Output of a DFT surrogate for possibly hypothetical materials (not simulated directly):

## As3 Ge1 Si2 (C2/m), substitutional scandium on the arsenic site (Sc_As)
ML-r2SCAN+rVV10 with HSE06 band edges results
remark: further charges may be stable
transition level below conduction band (0/-1): 0.47 eV